Surrogate-model predictions

* Fm-3m Co(110) on P-3m1 HfTe2(0001): ML-r2SCAN+rVV10 interfacial work of separation 1.27 J m⁻²
* Nb21S8(100) (I4/m) on a Ni(100) (Fm-3m) substrate: ML-r2SCAN+rVV10 interfacial work of separation 3.98 J m⁻²
* Ta(110) (Im-3m) on a GdTaO4(010) (P2/c) substrate: ML-r2SCAN+rVV10 (remark: this method failed a lab check: work of separation) interfacial work of separation 1.88 J m⁻²
* Ag(110) (Fm-3m) on a Ti3Al(20-21) (P6_3/mmc) substrate: ML-r2SCAN+rVV10 interfacial work of separation 2.7 J m⁻²
* P63/mmc PdTe(10-11) on Pmmn TaNi3(010): ML-r2SCAN+rVV10 interfacial work of separation 3.08 J m⁻²
* Tl(0001) on Al2SiO5(001) (andalusite structure): ML-r2SCAN+rVV10 (remark: this method failed a lab check: a work of adhesion's change between two substrates) interfacial work of separation 0.51 J m⁻²
* Ni3B(001) (Pnma) on a Sr(10-11) (P6_3/mmc) substrate: ML-r2SCAN+rVV10 interfacial work of separation 2.82 J m⁻²
* In(110) (I4/mmm) on a ZrIr3(111) (Pm-3m) substrate: ML-r2SCAN+rVV10 interfacial work of separation 3.01 J m⁻²
* Co(10-11) (P6_3/mmc) on a Cu2SnTe3(010) (Imm2) substrate: ML-r2SCAN+rVV10 interfacial work of separation 1.78 J m⁻²
* Co2MnSi(110) (Fm-3m) on a Ga2O3(100) (C2/m) substrate: ML-r2SCAN+rVV10 (remark: this method failed a lab check: work of separation) interfacial work of separation 0.93 J m⁻²
* TbZn(110) (Pm-3m) on a TaSe3(10-2) (P2_1/m) substrate: ML-r2SCAN+rVV10 interfacial work of separation 1.86 J m⁻²
* MoP(0001) (P-6m2) on an YZn(111) (Pm-3m) substrate: ML-r2SCAN+rVV10 interfacial work of separation 3.61 J m⁻²
* Mo2GaC(10-12) (P6_3/mmc) on a TaB2(10-11) (P6/mmm) substrate: ML-r2SCAN+rVV10 interfacial work of separation 2.71 J m⁻²
* Cmcm ZrSi2(001) on Pm-3n Nb3Te(100): ML-r2SCAN+rVV10 interfacial work of separation 3.38 J m⁻²
* Pnnm PtGe2(010) on Fm-3m Co2MnGe(100): ML-r2SCAN+rVV10 interfacial work of separation 3.44 J m⁻²
* WSi2(110) (I4/mmm) on a CaMg2As2(10-11) (P-3m1) substrate: ML-r2SCAN+rVV10 (remark: this method failed a lab check: work of separation) interfacial work of separation 1.5 J m⁻²
* MoTe2(0001) (P6_3/mmc) on a Sr2NI(0001) (R-3m) substrate: ML-r2SCAN+rVV10 interfacial work of separation 0.18 J m⁻²
* P63/mmc Nb2AlC(0001) on R-3m AgScO2(0001): ML-r2SCAN+rVV10 (remark: this method failed a lab check: work of separation) interfacial work of separation 2.46 J m⁻²
* Imm2 Cu2SnTe3(010) on I4/mmm Ba2PbO4(110): ML-r2SCAN+rVV10 (remark: this method failed a lab check: work of separation) interfacial work of separation 0.65 J m⁻²
* Os(0001)/MgO(001) stack: ML-r2SCAN+rVV10 (remark: this method failed a lab check: a work of adhesion's change between two substrates) interfacial work of separation 0.99 J m⁻²
* HoS(100) (Fm-3m) on an AgAuF4(100) (I4/mcm) substrate: ML-r2SCAN+rVV10 (remark: this method failed a lab check: work of separation) interfacial work of separation 3.58 J m⁻²
* Fm-3m Rh(100) on Pm-3m CsBr(100): ML-r2SCAN+rVV10 (remark: this method failed a lab check: work of separation) interfacial work of separation 0.76 J m⁻²
* Fd-3m YRh2(100) on Pm-3m HoMg(100): ML-r2SCAN+rVV10 interfacial work of separation 3.6 J m⁻²
* Nb3Ge(111) (Pm-3n) on a LaMg3(100) (Fm-3m) substrate: ML-r2SCAN+rVV10 interfacial work of separation 2.5 J m⁻²
* Ta5Si3(101) (I4/mcm) on a BaNbO3(111) (Pm-3m) substrate: ML-r2SCAN+rVV10 interfacial work of separation 3.1 J m⁻²
* InGaSb2(112) (P-4m2) [zincblende (110)] on a CdTe(110) (F-43m) substrate: ML-r2SCAN+rVV10 interfacial work of separation 0.89 J m⁻²
* Pd(001)/β-gallia-type Ga2O3(010) stack: ML-r2SCAN+rVV10 (remark: this method failed a lab check: a work of adhesion's change between two substrates) interfacial work of separation 1.84 J m⁻²
* Rh(111)/LaAlO3(11−20) stack: ML-r2SCAN+rVV10 (remark: this method failed a lab check: a work of adhesion's change between two substrates) interfacial work of separation 1.47 J m⁻²
* PbTe(111) (Fm-3m) on a CaGa2As2(11-20) (R-3m) substrate: ML-r2SCAN+rVV10 interfacial work of separation 0.71 J m⁻²
* Pm-3m CoAl(111) on I41/a SrZnF4(112): ML-r2SCAN+rVV10 (remark: this method failed a lab check: work of separation) interfacial work of separation 1.57 J m⁻²
* NbIr(100) (P4/mmm) on a Na2O(111) (Fm-3m) substrate: ML-r2SCAN+rVV10 (remark: this method failed a lab check: work of separation) interfacial work of separation 1.4 J m⁻²
* TaMoN(001) (P4/nmm) on a ZnTe(100) (F-43m) substrate: ML-r2SCAN+rVV10 (remark: this method failed a lab check: work of separation) interfacial work of separation 1.02 J m⁻²